CrRu3Ta4 (space group P4/mmm) was studied in ML-DFT-r2SCAN, where its unscreened plasma frequency equals 4.17 eV.
Within ML-DFT-r2SCAN, As4Se3Th8 (space group C2/m) is found to have an unscreened plasma frequency of 3.01 eV.
Within ML-DFT-r2SCAN, FN3Y4 (space group Cmmm) is found to have an unscreened plasma frequency of 4.45 eV.
Within ML-DFT-r2SCAN, Na2IrO3 (space group C2/m) is found to have an unscreened plasma frequency of 0.66 eV.
Fe4NbRu3Si4SnV3 (space group F-43m) was studied in ML-DFT-r2SCAN, where its unscreened plasma frequency equals 1.23 eV.
CaCuS3Sr (space group C2/m) was studied in ML-DFT-r2SCAN, where its unscreened plasma frequency equals 1.76 eV.
Within ML-DFT-r2SCAN, Ti26Fe5SnPd6 (space group Cc) is found to have an unscreened plasma frequency of 1.32 eV.
Within ML-DFT-r2SCAN, Co5Mg2Si2Sn (space group P4/mbm) is found to have an unscreened plasma frequency of 2.69 eV.
Mg2Sr3Zn4 (space group C2/m) was studied in ML-r2SCAN, from the Fermi surface, where its average plasma frequency equals 3.95 eV.
AgAsHo6Ni2Se7 (space group P-6) was studied in ML-DFT-r2SCAN, where its unscreened plasma frequency equals 1.29 eV.
Within ML-DFT-r2SCAN, Pt3Si2Tm (space group C2/m) is found to have an unscreened plasma frequency of 2.90 eV.
MnO2Ru3Zr8 (space group R-3m) was studied in ML-DFT-r2SCAN, where its unscreened plasma frequency equals 2.04 eV.